Estimates, from a fitted model

compound | ML-estimated elastic constant C12 [gigapascals]
SeO 13.1
rubidium calcium aluminum fluoride Rb<sub>3</sub>Ca<sub>4</sub>AlF<sub>14</sub> 29.7
Zr-Mn-Mo compound ZrMnMo 112
potassium cesium fluoride K<sub>0.17</sub>Cs<sub>0.83</sub>F 13.7
Mo3S 163
Nb0.74Mo0.26 142
sodium europium fluoride NaEuF<sub>4</sub> 37.3
Ca-Ni compound CaNi [Pm-3m] 36.0
K2CdCoN6O12 24.9
Fe0.3Ni3.7 [Fm-3m] 146
lithium indium iodide LiIn<sub>2</sub>I<sub>7</sub> 7.0
BaHf<sub>3</sub>Ag<sub>6</sub>BrF<sub>19</sub> 49.6
Co0.705Fe0.235O 140
Ba-Sr-Pb compound Ba<sub>0.73</sub>Sr<sub>0.27</sub>Pb<sub>3</sub> 27.6
SrN<sub>1.8</sub>S<sub>0.2</sub>O<sub>6</sub> 27.9
ZnNd<sub>4</sub>OS<sub>6</sub> 58